formula & space group & method & crystal binding energy relative to isolated atoms [eV/atom] \\
\hline
MgZr5Co6 & Immm & ML-r2SCAN meta-GGA & 5.1 \\
Mg$_{2}$CuSi$_{10}$Ge$_{20}$Ru$_{6}$ & I4/mmm & ML-r2SCAN meta-GGA & 4.4 \\
Ti$_{6}$PtBi & Pm$\bar{3}$ & ML-r2SCAN meta-GGA & 4.9 \\
Eu$_{3}$AuO$_{6}$ & P$\bar{1}$ & ML-r2SCAN meta-GGA & 5.3 \\